Wherever a method is named below, the value is a machine-learned estimate of what it would give, not a calculation or measurement. Some random noise has been added.

In the ML-predicted HSE06 description of a substitutional Nb atom with one Ta atom in place of a host Si atom as its nearest neighbour in silicon, the defect binding energy (pair and separate parts all uncharged, positive means bound) is 2.57 eV.
The segregation energy (negative when the best interface site is more stable than a site inside the semiconductor) that ML-predicted r2SCAN assigns to a single Ga atom replacing Si in the interfacial region of HfSi (FeB type)/SiGe(001) (remark: an idealized interface) is -0.44 eV.
Applied to Ge on a host lattice site at the Ni/Si(001) interface (remark: an idealized interface), ML-predicted r2SCAN gives the interface segregation energy (referenced to the dopant inside the semiconductor, negative if the best interface site attracts it) as about -0.05 eV.
With the ML-predicted r2SCAN functional, the segregation energy (energy change on moving the dopant from inside the semiconductor to its most stable interface site) for N occupying one Si site at the boundary between Si(110) and a film of GdSi2 (remark: an idealized interface) works out to -3.8 eV.
The ML-predicted HSE06 number for the neutral complex binding energy of the nearest-neighbour pair of one Sb atom in place of a host Al atom and a single Sb atom replacing O in Al2O3 (C2/m) is 4.4 eV.
This section concerns the Al_i defect at the interface of Pt (fcc) on Ge(110) (remark: an idealized interface), whose solute segregation energy (energy with the dopant at its preferred interface site less that with it in the semiconductor) in ML-predicted r2SCAN is about -4.39 eV.
Based on ML-predicted r2SCAN, the interface segregation energy (lowest-energy interface site minus semiconductor bulk site) for an extra Au atom between lattice sites at the junction of W (bcc) and Si(001) (remark: an idealized interface) is estimated at about -2.65 eV.
Our ML-predicted HSE06 estimate of the pair dissociation energy (energy needed to split the neutral pair into isolated neutral defects) for Si with the As-on-Si substitution sitting right next to an extra W atom between lattice sites is -0.1 eV.
If ML-predicted HSE06 is used for a defect pair in zircon, ZrSiO4 with Zn at a site normally held by Si next to a vacancy left by a missing O atom (remark: all defects neutral), the resulting defect-pair binding energy is 6.3 eV.
The work of separation (relaxed, with the impurity staying on whichever surface gives the lower energy) that ML-predicted r2SCAN assigns to Ba(110) on Co2Si-type Ni2Si(100) with 7.7e14 O atoms per square centimetre trapped beneath the film (remark: not checked against measurements) is 0.4 J/m².
For orthorhombic Si2N2O containing Ta at a site normally held by Si and the Ba-on-N substitution as nearest neighbours, the pair dissociation energy (energy needed to split the neutral pair into isolated neutral defects) expected from ML-predicted HSE06 is about 4.3 eV.
For a single Hf interstitial at the Si(001) face beneath a layer of amorphous Si0.9Ge0.1O2 (remark: an idealized interface; a learned potential made the glass), the bulk-to-interface transfer energy (dopant energy at the best interface site minus that in the semiconductor) expected from ML-predicted r2SCAN is about -1.7 eV.
For a system consisting of a single F interstitial at the LaNi3/Si(111) interface (remark: an idealized interface), the ML-predicted r2SCAN segregation energy (energy change on moving the dopant from inside the semiconductor to its most stable interface site) is -2.2 eV.
Here the relaxed separation work (lower of the values for leaving the impurity on the film or on the substrate) for RuAl(110) on fluorite-type CaF2(110) with 3.6e14 S atoms per square centimetre where the two meet (remark: not checked against measurements) is given by ML-predicted r2SCAN as about 0.4 J/m².
With the ML-predicted HSE06 functional, the binding energy for silicon containing the Hf_Si substitutional defect and a single Br atom replacing Si as nearest neighbours (remark: all defects neutral) works out to 2.1 eV.
For the interfacial segregation energy of the N-on-Si substitution in the interfacial region of Pt2Ge/Si(111) (remark: an idealized interface), ML-predicted r2SCAN yields about -0.5 eV.
With the ML-predicted r2SCAN functional, the segregation energy per atom (most stable interface position minus a position inside the semiconductor) for Sn substituting for Si located at the SiGe(110)/HfSi boundary (remark: an idealized interface) works out to -0.46 eV.
